Neural-network predictions (not first-principles results).

Formula  Symmetry  System  Functional  Remark  Result
AgB4O6F  C2  -  ML-r2SCAN meta-GGA  without LO-TO splitting  top zone-centre optical mode 1499 cm^-1
a-SnSiSe (atomic ratio Sn:Si:Se = 44:27:29)  -  -  ML-r2SCAN meta-GGA  a learned potential made the glass  static relative permittivity 23.2
Cd₂Sc₆O (010)  P2₁/c  -  ML-r2SCAN+rVV10  -  WF 3.39 eV
InPS₄  I4̄  F_S  ML-HSE06 hybrid DFT  further charges may be stable  (+1/0) thermodynamic transition level above the valence band edge 1.77 eV
Y₂Sc₂P₅Ru  I4/mmm  -  ML-r2SCAN meta-GGA  -  bulk modulus K 107 GPa
2L-Ti₂AsTe₂  -  -  ML-r2SCAN+rVV10  this method failed a lab check  energy per unit area required to separate the layers 0.371 J/m²
Co  Fm-3m  dilute Si solute  ML-r2SCAN meta-GGA  -  solution energy relative to the elemental solute -1.11 eV
ZnS0.5Te0.5/Al0.25Ga0.75As0.75Sb0.25 on ZnSe(001)  -  -  ML-HSE06 with spin–orbit coupling  this method failed a lab check  VBO (ZnS₀.₅Te₀.₅ relative to Al₀.₂₅Ga₀.₇₅As₀.₇₅Sb₀.₂₅) -0.70 eV